Estimates, from a fitted model

Columns: ML-estimated volume per atom [Å³ per atom]; ML-estimated highest optical phonon frequency [wavenumbers]
Rb4Mn1.9Au0.1PdF12 is 16.35 596
CoCl5O14 is 14.67 1235
PtEr2CuO5 is 12.51 700
Bi5Ag2Cs3Se10 is 30.8 169
EuNa3Si3O9 is 13.17 1049
C3Te3I is 27.1 1224
KGdGeO4 is 15.41 803
MnRb4As2S8 is 29.2 454
Tl2CrH2F8 is 14.46 1597
Ta2Sm4Na2Ag2O13 is 13.68 758
CuZrF6 is 14.51 676
Ba2Sb2O7 is 14.68 764
WC4O4F6 is 13.66 1820
PtSn2O4 is 13.36 733
TaSnF7 is 14.01 689
CuPC3ClO3 is 17.16 1949
P21/c CsCe5C2Cl10 is 27.0 520
CuCeAs2 is 20.0 206
TeC4O4F is 14.72 2064
NaOH12N4 is 8.74 3571
CrTbAsO is 16.55 489
CuLi2H4S2O10 is 9.63 2822
FeNaK2F6 is 14.45 532
K3CaC2ClO6 is 16.46 1546